Machine-learning estimates, not calculations

We ran estimated HSE06 on tin on the hafnium site complexed with the fluorine interstitial (Sn$_{Hf}$–F$_{i}$) in ferroelectric orthorhombic HfO$_{2}$ (remark: shallow levels aren't counted) and found that its (-/0) acceptor level above the valence band is 1.2 eV.